A fitted model's guesses (not simulated directly):

With ML-r2SCAN, we obtain for Hf3Mg2ScNi [Cmcm, no. 63] a colour CIELAB (L*) of 81.0.
With ML-r2SCAN, we obtain for Nb3Rh4Hg [Pmma] a colour CIELAB (L*) of 80.8.
Calculations on Zn2NiHg3Te8 [C2/m, no. 12] with ML-r2SCAN yield a colour CIELAB (L*) of 71.8.
Calculations on CaNi5In7 [Imm2, no. 44] with ML-r2SCAN yield a colour CIELAB (L*) of 76.4.